Surrogate-model predictions

cubic silicon carbide (space group F-43m), diffusion of the Co_{Si}-Va_{Si} complex, 3C, singly negative by estimated r2SCAN => migration barrier 4.11 eV